Rough figures, taken from calculations and perturbed at random.

Approximate r2SCAN (VASP, unrelaxed, k points: 4) ΔΦBn for the gallium impurity occupying silicon site 2 in plane 2, surrounded by 4 Si, at an amorphous Ti0.33Si0.67 contact on silicon (sample 4): about 0.6 eV.
The ΔΦBn for the boron impurity occupying silicon site 1 in plane 3, surrounded by 4 Si, at an amorphous Ti0.50Si0.50 contact on silicon (sample 5), according to approximate r2SCAN (Ansatz, on VASP's structure, k points: 4), is 0.4 eV.
Approximate r2SCAN (VASP, relaxed, force limit: 0.01) predicts the ΔΦBn for the gallium impurity occupying silicon site 1 in plane 3, surrounded by 4 Si, at an amorphous Zr0.50Si0.50 contact on silicon (sample 3) to be about 0.46 eV.
The approximate r2SCAN (VASP, relaxed) value of the ΔΦBn for B for Si in plane 2 (site 1, with 4 Si as neighbours) at a contact of amorphous Ti0.50Si0.50 on Si, sample 23 is about 0.26 eV.
Using approximate r2SCAN (Ansatz, on VASP's structure), we find that the ΔΦBn for the sulfur dopant replacing germanium at site 3 of atomic plane 4 (coordinated by 1 Ge and 3 Si) at the interface between Si0.5Ge0.5 and amorphous Ti0.33(Si,Ge)0.67, sample 4 is about -0.41 eV.
The approximate r2SCAN (VASP, relaxed) prediction for the ΔΦBn of In for Ge in the film (site 7, with 7 Ti and 1 Ge as neighbours) at a contact of amorphous Ti0.50Ge0.50 on Ge, sample 1 is 0.01 eV.
System: substitutional Sb on Si site 10 (4 Ti and 2 Si neighbors) in the film of the amorphous Ti0.50Si0.50/Si contact (sample 18); functional: approximate r2SCAN (VASP, relaxed); ΔΦBn: about -0.1 eV.
Turning to substitutional Se on Si site 1 (2 Ge and 2 Si neighbours) in plane 3 of the a-Ti0.50(Si,Ge)0.50/Si0.5Ge0.5 contact (wide sample 1), the approximate r2SCAN (VASP, relaxed) ΔΦBn amounts to -0.4 eV.
The ΔΦBn that approximate r2SCAN (Ansatz, unrelaxed) assigns to substitutional Sn on Si site 4 (7 Ti and 3 Si neighbors) in the film of the amorphous Ti0.50Si0.50/Si contact (sample 3) is about -0.01 eV.
The table lists the approximate r2SCAN (VASP, relaxed) ΔΦBn for the Ge-site In impurity in the amorphous overlayer of the Ti0.50(Si,Ge)0.50/Si0.5Ge0.5 contact (wide sample #4, site #11, neighbors Ti ×4, Ge ×2, Si ×1) as 0.00 eV.
